All values below are estimates from a machine-learned model of what the named method would give, not calculations or measurements. Some random noise has been added.

At the surrogate r2SCAN+rVV10 level, the impurity-modified work of separation for the Ag(001)/MgF2(100) (rutile structure) interface with 2.4 atoms of B per square nanometre (remark: this method failed a lab check: a work of adhesion's change between two substrates) is about 0.37 J/m².
Here the segregation energy per atom (most stable interface position minus a position inside the semiconductor) for a single H interstitial placed at the Be5Au-on-Si(001) interface (remark: an idealized interface) is given by surrogate r2SCAN as about -0.7 eV.
Method: surrogate HSE06; property: defect-pair binding energy (all species neutral, positive for attraction); structure: an interstitial Nb atom immediately neighbouring an interstitial Nb atom in BAs; value: 1.3 eV.
Method: surrogate HSE06; property: cluster binding energy (isolated neutral vacancy and dopants minus the neutral cluster); structure: a vacancy whose nearest neighbours include two Al and two As in Ge; value: 4.1 eV.
As for a vacancy left by a missing Ge atom directly beside the Se-on-Ge substitution in SiGe (F-43m), the pair binding strength (energy by which the neutral pair lies below its separate neutral constituents) with surrogate HSE06 comes out at about 2.5 eV.
The table lists the surrogate HSE06 pair binding energy for a single Te atom replacing N immediately neighbouring a vacant N site in AlN (remark: all defects neutral) as about 1.3 eV.
Density functional theory with surrogate HSE06 puts the pairing energy (isolated neutral defects minus neutral pair, positive if bound) for one Mn atom in an interstitial position paired with N on a host lattice site at nearest-neighbour distance in Ge at 2.9 eV.
Using surrogate HSE06, we find that the pair binding energy (neutral charge states, negative if unbound) for H at a site normally held by As paired with one vanadium atom in place of a host Ga atom at nearest-neighbour distance in In0.5Ga0.5As, with In and Ga in alternate (001) planes (the real alloy is mostly random) is about 0.56 eV.
Result for Cu at a site normally held by Si adjacent to an extra Hf atom between lattice sites in SiGe, ordered as zinc blende (the real alloy is random), surrogate HSE06 level, pair binding energy (neutral charge states, negative if unbound): about 2.6 eV.
In the case of C substituting for O as a nearest neighbour of Pd at an interstitial site in Y2O3, the pair binding energy (energy of the isolated neutral defects minus that of the neutral pair) from surrogate HSE06 is 4.64 eV.
With exchange and correlation described by surrogate HSE06, the complex binding energy (sum of the two neutral formation energies minus that of the neutral pair) for the 1NN complex of a single Pd interstitial with one Ba atom in place of a host Sr atom in tetragonal SrTiO3 is 0.85 eV.
As for Cu(001)/TaN(001) (rock salt structure) with 4.2 atoms/nm² of O between film and substrate (remark: this method has passed no lab check, and failed one on pairs that react), the separation energy per unit area (after relaxation, impurity kept on the side that minimizes the energy) with surrogate r2SCAN+rVV10 comes out at about 1.7 J/m2.
Method: surrogate r2SCAN; property: relaxed work of adhesion; structure: the Ag(111)/α-cristobalite-type SiO2(101) interface after the addition of 4.9e14 B atoms per square centimetre (remark: not checked against measurements); value: about 0.0 J/m2.
At the surrogate HSE06 level, the binding energy (energy released when two neutral defects form a neutral pair) for the nearest-neighbour pair of Hf substituting for Ga and the Ga monovacancy in GaP (F-43m) is 1.9 eV.
Turning to substitutional S at the Si(111) face beneath a layer of Ni3Ge (remark: an idealized interface), the surrogate r2SCAN dopant segregation energy (best interface site relative to the semiconductor interior, negative if the interface is preferred) amounts to about -1.59 eV.
In the case of the La5Si3 (relaxed from COD 1531377)/SiGe(001) interface with a single Ag interstitial (remark: an idealized interface), the interface segregation energy from surrogate r2SCAN is -3.22 eV.
